Machine-learning estimates, not calculations

ML-estimated r²SCAN+rVV10 gives diamond-structured C (110) with an Ag (111) overlayer (remark: this method failed its lab check) a work of separation of 1.99 J/m².

ML-estimated r²SCAN+rVV10 gives ReB2 (10−10) with a Mo (110) overlayer (remark: this method has passed no lab check, and failed one on pairs that react) a work of separation of 5.61 J/m².

ML-estimated r²SCAN+rVV10 gives PrHg (111) on Na3Sb (10-10) (remark: this method failed a lab check: work of separation) a work of separation of 0.95 J/m².

ML-estimated r²SCAN+rVV10 gives Pd2Ge (11-21) on SnSe (111) [Cmcm] (remark: this method failed a lab check: work of separation) a work of separation of 1.14 J/m².

ML-estimated r²SCAN+rVV10 predicts that Fm-3m Ni(100) on I4/mmm RbAgO(110) (remark: this method failed a lab check: work of separation) has a work of separation of 0.76 J/m².

ML-estimated r²SCAN+rVV10 predicts that Pt (100) on Ba5Nb4O15 (0001) (remark: this method failed a lab check: work of separation) has a work of separation of 0.72 J/m².

ML-estimated r²SCAN+rVV10 gives InGaAs2 (100) [zincblende (110)] on SrN6 (011) a work of separation of 0.57 J/m².

ML-estimated r²SCAN+rVV10 predicts that B2O3 (01−11) with a Zn (0001) overlayer (remark: this method failed a lab check: a work of adhesion's change between two substrates) has a work of separation of 0.25 J/m².

ML-estimated r²SCAN+rVV10 predicts that P-3m1 Ni2In3(0001) on P63/mmc ZrNi3(0001) has a work of separation of 2.78 J/m².

ML-estimated r²SCAN+rVV10 gives Ti3Se4 (11-20) on InN (10-10) (remark: this method failed a lab check: work of separation) a work of separation of 0.95 J/m².

ML-estimated r²SCAN+rVV10 predicts that Sn-terminated Ti2SnC (0001) with a Pd (001) overlayer (remark: this method has passed no lab check, and failed one on pairs that react) has a work of separation of 3.91 J/m².

ML-estimated r²SCAN+rVV10 gives BaGeF6 (01-12) on YN (100) a work of separation of 0.71 J/m².

ML-estimated r²SCAN+rVV10 gives ZrTe (10-10) on In (001) a work of separation of 0.53 J/m².

ML-estimated r²SCAN+rVV10 predicts that KI (100) on Cs2PtC2 (11-20) has a work of separation of 0.42 J/m².

ML-estimated r²SCAN+rVV10 predicts that Cmmm Ta5B6(010) on Fm-3m LaSb(100) has a work of separation of 2.45 J/m².

ML-estimated r²SCAN+rVV10 predicts that Nb(110) on CaZrO3(001) (orthorhombic perovskite structure) (remark: this method failed a lab check: a work of adhesion's change between two substrates) has a work of separation of 1.96 J/m².

ML-estimated r²SCAN+rVV10 gives Ru(0001) on CaMoO4(112) (scheelite structure) (remark: this method failed a lab check: a work of adhesion's change between two substrates) a work of separation of 1.03 J/m².

ML-estimated r²SCAN+rVV10 predicts that SrF2 (110) on NaBr (110) has a work of separation of 0.64 J/m².

ML-estimated r²SCAN+rVV10 gives LiGaO2 (100) with a Ce (111) overlayer (remark: this method failed a lab check: a work of adhesion's change between two substrates) a work of separation of 2.38 J/m².

ML-estimated r²SCAN+rVV10 predicts that Pm-3m LaCd(100) on Fm-3m TaC(100) has a work of separation of 2.06 J/m².

ML-estimated r²SCAN+rVV10 gives Ba2PdF6 (100) on ZnRh2O4 (100) a work of separation of 1.66 J/m².

ML-estimated r²SCAN+rVV10 gives P6/mmm TaB2(0001) on R3c LiTaO3(11-20) (remark: this method failed a lab check: work of separation) a work of separation of 2.46 J/m².

ML-estimated r²SCAN+rVV10 predicts that ScAl3 (111) on PdCoO2 (01-15) has a work of separation of 3.57 J/m².

ML-estimated r²SCAN+rVV10 gives NiAl (110) on In (110) a work of separation of 1.7 J/m².

ML-estimated r²SCAN+rVV10 predicts that P4/nmm NdOCl(001) on P63/mmc YSF(10-10) has a work of separation of 0.57 J/m².

ML-estimated r²SCAN+rVV10 gives NbP (001) on rhombohedral Al2O3 (0001) (remark: this method failed a lab check: work of separation) a work of separation of 1.74 J/m².

ML-estimated r²SCAN+rVV10 gives Ti3B4 (001) on YMg (110) a work of separation of 2.44 J/m².

ML-estimated r²SCAN+rVV10 gives IrO2 (110) on Nb3Au (111) a work of separation of 4.83 J/m².

ML-estimated r²SCAN+rVV10 gives P6222 NbGe2(10-10) on Im-3m Nb(100) a work of separation of 4.08 J/m².

ML-estimated r²SCAN+rVV10 gives In (001) on GeS (100) (remark: this method failed a lab check: work of separation) a work of separation of 0.46 J/m².

ML-estimated r²SCAN+rVV10 predicts that Ta2N (10-10) on BaSe3 (001) (remark: this method failed a lab check: work of separation) has a work of separation of 2.8 J/m².

ML-estimated r²SCAN+rVV10 gives Cmcm TaB(010) on Fm-3m ScS(100) a work of separation of 2.4 J/m².